# Values estimated by a neural network (not first-principles results)

We ran ML-r²SCAN on BaTmAl3O7 in P-3m1 and found that its electron Fröhlich parameter αe is 2.66. We ran ML-r²SCAN on Nb₂SrRbO₆F in No. 71 and found that its electron Fröhlich parameter αe is 3.32.